crystal & symmetry & functional & m_h* [m0] \\
\hline
LiNaSe4W & P2 & ML-r²SCAN+rVV10 & 1.13 \\
Au3Bi2LuO9 & P1 & ML-r2SCAN meta-GGA & 2.32 \\